Neural-network predictions (not first-principles results)

ML-r2SCAN+rVV10 gives Ca2NiS3 in Cmcm an E(next same-spin CB) − E(lowest CB) of 0.14 eV.
ML-r²SCAN predicts that Cd12H48Ir7Pd in P21 has a cohesive energy Ec of 2.60 eV atom⁻¹.